Estimates, from a fitted model

# ML-estimated bandgap [eV]; ML-estimated hardness H [GPa]; ML-estimated formation enthalpy [eV per atom]; ML-estimated thermal conductivity [W/(m K)]
Cs<sub>2</sub>B<sub>2</sub>SnSe<sub>6</sub>: 2.0 1.50 -0.70 0.75
Ima2 Sb<sub>2</sub>Ba<sub>1.92</sub>Mn<sub>0.08</sub>O<sub>7</sub>: 3.1 6.9 -2.36 2.6
Hg<sub>4</sub>P<sub>2</sub>I<sub>3</sub>: 1.8 1.04 -0.21 0.59
TbAg₃Te₃: 0.60 1.06 -0.64 0.42
Ba<sub>2</sub>BiCl<sub>7</sub> (barium bismuth chloride): 3.8 0.74 -2.15 0.45
Ga0.03In0.97P: 1.4 4.91 -0.35 26
Rb<sub>3</sub>EuCl<sub>6</sub> (rubidium europium chloride): 3.0 0.87 -2.35 1.1
NaIn<sub>0.85</sub>Fe<sub>0.15</sub>O<sub>2</sub> (sodium indium iron oxide): 2.8 4.11 -1.87 3.9